Neural-network predictions for possibly hypothetical materials (not calculations).

Sc2PaNb3In2O16 (P21/m) by ML-DFT (r2SCAN) -> static dielectric constant 38.6
magnesium nitride (Mg3N2) (R32) by ML-DFT (r2SCAN) -> static dielectric constant 11.8
ScSiTe3 (P-1) by ML-r2SCAN and r2SCAN+rVV10 -> static dielectric constant 13.5
Tl2TiS3 (P21/m) by ML-r2SCAN and r2SCAN+rVV10 -> static dielectric constant 36.7